Learned estimates of DFT results for known or invented materials

At the ML-r2SCAN with HSE06 band edges level, K replacing Ba in Ba3O9Te2 [#194] (remark: further charges may be stable) shows a (0/1-) charge transition level above the VBM of 0.94 eV.

At the ML-r2SCAN level, AlCa2O6Ta [#87] shows an electronic contribution to the dielectric constant from r2SCAN of 4.01.

At the ML-r2SCAN with HSE06 band edges level, N replacing O in LaMgO6SbSr [#4] (remark: further charges may be stable) shows a (0/1-) charge transition level above the VBM of 2.37 eV.

At the ML-r2SCAN+rVV10 level, La0.33Mg0.31Si0.19P0.17O1.61 glass (remark: a learned potential made the glass) shows a Young's modulus of 81 GPa.

At the ML-r2SCAN level, CsSb3Si27(010) [#65] (from the bulk band edges) shows an E_vac − E_VBM of 2.24 eV.

According to ML-r2SCAN, Ag17Al6Ba3Nd10 [#221] has a K_0 of 59 GPa.

At the ML-r2SCAN level, Ga8Na15Ru [#44] shows an estimated band-gap energy of 0.00 eV.

According to ML-r2SCAN+rVV10, amorphous Zr64Si19Hf17 oxide (remark: a learned potential made the glass) has a Young's modulus of 125 GPa.

At the ML-r2SCAN level, AsBa2C [#9] shows a shear modulus of 13.7 GPa.

According to ML-r2SCAN+rVV10 with HSE06 band edges, the Co(10-10)/1L GeSe contact (remark: this method failed a lab check) has an n-type Schottky barrier height of 0.82 eV.

At the ML-r2SCAN with HSE06 band edges level, N on C's site in SiC [F-43m] (in the growth that favours it most) (remark: further charges may be stable) shows an E_form (E_F at midgap) of -0.30 eV.

According to ML-r2SCAN, the Ag_Cd–Cd_Ag double antisite in Ag2CdGeS4 [#82] (charge: 0) has an antisite pair formation energy (nearby sites) of 0.30 eV.

According to ML-r2SCAN+rVV10 with HSE06 band edges, the AuAl2(111)/1L MoS2 contact (remark: this method failed a lab check) has an n-type Schottky barrier height of 0.49 eV.

According to ML-r2SCAN+rVV10 with HSE06 band edges, a F substitutional in tellurium (Te) [#148] (at the defect's most favorable μ limit) (remark: further charges may be stable) has an E_form (E_F at midgap) of 0.90 eV.

At the ML-r2SCAN level, a single lanthanum impurity atom in fcc gold shows a ΔH_sol (elemental solute reference) of -2.16 eV.

At the ML-r2SCAN with HSE06 band edges level, N replacing O in scandium oxyfluoride (ScOF) [#148] (remark: further charges may be stable) shows a (1+/0) charge transition level above the VBM of 1.95 eV.

At the ML model of a dielectric-dependent hybrid + spin-orbit coupling level, the interface of Ca0.5Pb0.5Zr0.5Hf0.5O3 with LaLuO3, coherently strained to (001)-oriented SrTiO3 (remark: this method failed a lab check) shows a VBO (Ca0.5Pb0.5Zr0.5Hf0.5O3 relative to LaLuO3) of 0.63 eV.

According to an ML model of the study of adsorption in HSE06+D4 (starting from r2SCAN's structures), Al3SbTl(101) [#129] has a HSE06-D4 adsorption energy of OH of -1.30 eV.

At the ML-r2SCAN level, TaNbV2Mo2O16 [P212121] (remark: without LO-TO splitting) shows a highest optical phonon frequency at Γ of 1085 cm-1.

At the ML-r2SCAN level, NiO24Zr7 [#147] shows a shear modulus of 51 GPa.

At the ML-r2SCAN+rVV10 level, B6H6FN [Pca21] shows a hole mass of 5.9 m_0.

At the ML-HSE06 + spin-orbit coupling level, the interface of InAs0.1875P0.375Sb0.4375 with AlAs1−xSbx (x = 0.75), coherently strained to (001)-oriented InP (remark: this method failed a lab check) shows a VBO (InAs0.1875P0.375Sb0.4375 relative to AlAs0.25Sb0.75) of 0.28 eV.

At the ML-r2SCAN level, NiAl deposited on β-Ga2O3(001) shows a specific interfacial energy of -0.88 J/m^2.

At the ML-r2SCAN and r2SCAN+rVV10 level, AsInS3Te [#2] shows a static relative permittivity of 11.2.

According to ML-RPBE, the (110) surface of SnIr3Te5 [P2/m] has a carbon adsorption energy calculated with the RPBE functional of 3.45 eV.

At the ML-HSE06 level, Li3TaO4 [Pnma] shows an estimated band-gap energy of 6.87 eV.

According to ML-HSE06, N replacing O in KMgO9P3 [#188] (remark: further charges may be stable) has a (0/1-) charge transition level above the VBM of 2.21 eV.

At the ML-r2SCAN level, a Ni3Ir electrode on a-SiO2 (remark: a learned potential made the glass; this method failed a lab check) shows an effective work function of the metal on the dielectric of 4.35 eV.

At the ML-DD-RSH-CAM with spin-orbit coupling level, CuGaLi4Se4 [#11] shows an estimated band-gap energy of 3.06 eV.

According to ML-HSE06, the (51-2) surface of La3NdH6N6 [Cm] (from the bulk band edges) (remark: 4f levels left out) has an E_vac − E_VBM of 4.16 eV.

At the ML model of a dielectric-dependent hybrid + spin-orbit coupling level, the interface of LaInO3 with KTaO3, coherently strained to (001)-oriented Ba0.5Pb0.5SnO3 (remark: this method failed a lab check) shows a VBO (LaInO3 relative to KTaO3) of -0.03 eV.

At the ML-r2SCAN, quasi-harmonic to first order level, C2PtTi3 [#194] shows a r2SCAN-calculated average linear thermal expansivity at T = 300 K of 7.4 ppm/°C.